Machine-learning estimates, not calculations

[ML-estimated r²SCAN+rVV10] CaSnO3(01-12) (R-3)/TlF(001) (Pbcm) stack: work of separation = 1.2 J/m²
[ML-estimated r²SCAN+rVV10] MoO2(100) (P2_1/c)/SrHg(110) (Pm-3m) stack: work of separation = 1.5 J/m²
[ML-estimated r²SCAN+rVV10] Ta3B2(100) (P4/mbm)/BN(110) (F-43m) stack (remark: this method failed a lab check: work of separation): work of separation = 2.2 J/m²
[ML-estimated r²SCAN+rVV10] Nb3Si2(100) (P4/mbm)/BaWO4(101) (I4_1/a) stack (remark: this method failed a lab check: work of separation): work of separation = 1.3 J/m²
[ML-estimated r²SCAN+rVV10] Ir2Si(001) (Pnma)/CuAlSe2(110) (I-42d) stack (remark: this method failed a lab check: work of separation): work of separation = 2 J/m²
[ML-estimated r²SCAN+rVV10] P63/mmc V2AlC(10-10) on Cmcm YGe(001): work of separation = 1.5 J/m²
[ML-estimated r²SCAN+rVV10] Pnma Bi2S3(100) on Fm-3m Li3Sb(110): work of separation = 0.6 J/m²
[ML-estimated r²SCAN+rVV10] HoS(100) (Fm-3m)/Sr2ZnN2(110) (I4/mmm) stack (remark: this method failed a lab check: work of separation): work of separation = 1.2 J/m²
[ML-estimated r²SCAN+rVV10] TmTl(110) (Pm-3m)/InGaSb2(001) (P-4m2) [zincblende (100)] stack (remark: this method failed a lab check: work of separation): work of separation = 1.5 J/m²
[ML-estimated r²SCAN+rVV10] C2/m NbSb2(001) on P63/mmc AuSn(10-10): work of separation = 1.9 J/m²
[ML-estimated r²SCAN+rVV10] Na(110) on corundum-type In2O3(11−20) (remark: this method failed a lab check: a work of adhesion's change between two substrates): work of separation = 1.5 J/m²
[ML-estimated r²SCAN+rVV10] Ir3Si(001) (I4/mcm)/ThIr5(10-10) (P6/mmm) stack: work of separation = 4.7 J/m²
[ML-estimated r²SCAN+rVV10] Mo2B(001) (I4/mcm)/Nb2AlC(0001) (P6_3/mmc) stack: work of separation = 5.3 J/m²
[ML-estimated r²SCAN+rVV10] ScF3(110) (Pm-3m)/BeS(110) (F-43m) stack: work of separation = 0.8 J/m²
[ML-estimated r²SCAN+rVV10] Pm-3m YMg(100) on Pm-3m ScAl3(100): work of separation = 2.5 J/m²
[ML-estimated r²SCAN+rVV10] CoGa(111) (Pm-3m)/AuZn(111) (Pm-3m) stack: work of separation = 3.2 J/m²
[ML-estimated r²SCAN+rVV10] NbPd3(101) (I4/mmm)/Pd5B2(100) (C2/c) stack: work of separation = 4.5 J/m²
[ML-estimated r²SCAN+rVV10] Pm-3m Ni3Si(110) on Fm-3m Au(110): work of separation = 3.5 J/m²
[ML-estimated r²SCAN+rVV10] Pt2Si(100) (I4/mmm)/NdTe(100) (Fm-3m) stack: work of separation = 1.9 J/m²
[ML-estimated r²SCAN+rVV10] TbHg(110) (Pm-3m)/Ca2Ge(011) (Pnma) stack (remark: this method failed a lab check: work of separation): work of separation = 1.5 J/m²
[ML-estimated r²SCAN+rVV10] Fm-3m TaC(100) on P4/mmm NbIr(110): work of separation = 3.5 J/m²
[ML-estimated r²SCAN+rVV10] Im-3m Na(100) on I4/mcm V5Si3(100): work of separation = 1.4 J/m²
[ML-estimated r²SCAN+rVV10] Be(0001) (P6_3/mmc)/TiSi2(010) (Cmcm) stack: work of separation = 3.2 J/m²
[ML-estimated r²SCAN+rVV10] Fm-3m LuN(100) on P21/c LaVO4(010): work of separation = 1.1 J/m²
[ML-estimated r²SCAN+rVV10] P63/m Ti3Se4(10-10) on Pm-3m ZrRh3(111): work of separation = 2.4 J/m²
[ML-estimated r²SCAN+rVV10] I-42d MgSiAs2(110) on P-3m1 CaZn2As2(10-11): work of separation = 0.5 J/m²
[ML-estimated r²SCAN+rVV10] NiB(010) (Cmcm)/Rh2S3(001) (Pbcn) stack (remark: this method failed a lab check: work of separation): work of separation = 1.8 J/m²
[ML-estimated r²SCAN+rVV10] LaPd3(111) (Pm-3m)/Ni3Sn4(100) (C2/m) stack: work of separation = 2.7 J/m²
[ML-estimated r²SCAN+rVV10] InS(100) (Pnnm)/Ag2ZnSnS4(001) (I-42m) stack: work of separation = 0.3 J/m²
[ML-estimated r²SCAN+rVV10] MnPt(110) (P4/mmm)/NbB2(0001) (P6/mmm) stack: work of separation = 4.5 J/m²
[ML-estimated r²SCAN+rVV10] Pt2Si(100) (I4/mmm)/CaZn2P2(10-11) (P-3m1) stack (remark: this method failed a lab check: work of separation): work of separation = 1.6 J/m²
[ML-estimated r²SCAN+rVV10] TbMg(100) (Pm-3m)/Ru7B3(0001) (P6_3mc) stack: work of separation = 4.4 J/m²